Subject: NaP3 ML-estimated elastic stiffness c_33
Hi, the value is 22.8 gigapascals.